Estimates, from a fitted model

# ML-estimated heat conductivity [W/(m K)]; ML-estimated Debye temperature [kelvin]; ML-estimated formation enthalpy [eV per atom]
Cr$_{4}$SnO$_{7}$ is 3.51 517 -2.2
In$_{0.97}$Bi$_{0.03}$AlB$_{2}$O$_{6}$ is 10.0 675 -2.7
MgSiN2Dy0.004Yb0.016O0.03 (Pna21) is 18.3 868 -1.4
SbZnSe is 3.09 219 -0.44
Yb$_{3}$Cr$_{5}$O$_{12}$ is 5.2 512 -2.9
Ca$_{2}$HfTe$_{2}$S$_{2}$ is 1.15 227 -1.8
Zn$_{0.16}$Be$_{0.84}$Se is 15.4 400 -0.9
Sb$_{0.16}$InP$_{0.84}$ is 9.9 274 -0.30